Values estimated by a neural network for real and hypothetical materials.

## film of CuAl2(101) (I4/mcm) on Mg(0001) (P6_3/mmc)
ML-r2SCAN+rVV10 results
shortest distance across the interface: 2.59 Å

## film of Nd(0001) (P6_3/mmc) on MoO3(100) (Pnma)
ML-r2SCAN+rVV10 results
shortest distance across the interface: 2.25 Å

## film of RbO(011) (Immm) on TiN(100) (Fm-3m)
ML-r2SCAN+rVV10 results
shortest distance across the interface: 3.20 Å

## film of NaHF2(11-20) (R-3m) on CdTe(110) (F-43m)
ML-r2SCAN+rVV10 results
shortest distance across the interface: 2.32 Å

## film of BaTiO3(100) (Amm2) on TiAl3(101) (I4/mmm)
ML-r2SCAN+rVV10 results
shortest distance across the interface: 1.87 Å

## film of TiSe2(0001) (P-3m1) on VNi3(101) (I4/mmm)
ML-r2SCAN+rVV10 results
shortest distance across the interface: 2.25 Å

## film of MgB4(100) (Pnma) on Sb2Te2Se(0001) (R-3m), fit 2
ML-r2SCAN+rVV10 results
shortest distance across the interface: 2.75 Å

## P42/mnm MoO2(101) on P-4m2 AlGaAs2(112) [zincblende (110)]
ML-r2SCAN+rVV10 results
shortest distance across the interface: 1.76 Å

## F-43m CdTe(100) on I41/amd GdVO4(110)
ML-r2SCAN+rVV10 results
shortest distance across the interface: 2.35 Å

## I41/amd YSi2(001) on R-3c Al2O3(0001), fit 2
ML-r2SCAN+rVV10 results
shortest distance across the interface: 2.06 Å

## film of NdS(100) (Fm-3m) on HfO2(11-1) (P2_1/c)
ML-r2SCAN+rVV10 results
shortest distance across the interface: 2.34 Å

## R-3m Ca2AsI(10-14) on F-43m InP(110)
ML-r2SCAN+rVV10 results
shortest distance across the interface: 2.69 Å